| Compound | Space group | Case | Theory | Valence band maximum below the vacuum level [eV] |
|---|---|---|---|---|
| orthorhombic ZrCaO3 | Pnma, #62 | (100) surface, from the bulk band edges | ML-HSE | 7.43 |